Within ML-HSE06 with spin–orbit coupling, the interface of Al0.6875In0.3125N with ZnO, (0001) orientation, at the in-plane lattice constant of GaN (remark: this method failed a lab check) is found to have an electron barrier from the first layer into the second of -0.2 eV.

Within ML-HSE06 with spin–orbit coupling, the interface of Hg0.375Cd0.625Se0.75Te0.25 with Hg0.125Mg0.875Se0.375Te0.625, (001) orientation, at the in-plane lattice constant of Hg0.25Mg0.75Te (remark: this method failed a lab check) is found to have an electron barrier from the first layer into the second of 1.3 eV.

the interface of ZnTe0.3125S0.6875 with Zn0.125Mg0.875S0.3125Se0.6875, (001) orientation, at the in-plane lattice constant of Zn0.875Cd0.125Se was studied in ML-HSE06 with spin–orbit coupling (remark: this method failed a lab check), where its electron barrier from the first layer into the second equals 0.2 eV.

Within ML-HSE06 with spin–orbit coupling, the interface of Ga0.875Al0.125As with Al0.8125In0.1875As, (110) orientation, at the in-plane lattice constant of GaAs (remark: this method failed a lab check) is found to have an electron barrier from the first layer into the second of 0.0 eV.

the interface of In0.5Al0.5As0.875P0.125 with GaSb, (001) orientation, at the in-plane lattice constant of InP was studied in ML-HSE06 with spin–orbit coupling (remark: this method failed a lab check), where its electron barrier from the first layer into the second equals 0.3 eV.

the interface of In0.5Al0.0625Ga0.4375As with Ga0.5625In0.4375P, (001) orientation, at the in-plane lattice constant of In0.4375Ga0.5625P was studied in ML-HSE06 with spin–orbit coupling (remark: this method failed a lab check), where its electron barrier from the first layer into the second equals 0.5 eV.

the interface of Ga0.75In0.25P with Ga0.625Al0.375As, (110) orientation, at the in-plane lattice constant of GaAs was studied in ML-HSE06 with spin–orbit coupling (remark: this method failed a lab check), where its electron barrier from the first layer into the second equals 0.1 eV.

AlAs0.5625P0.4375/In0.5Al0.5As0.25P0.75 on In0.375Al0.625As(001) was studied in ML-HSE06 with spin–orbit coupling (remark: this method failed a lab check), where its electron barrier from the first layer into the second equals 0.3 eV.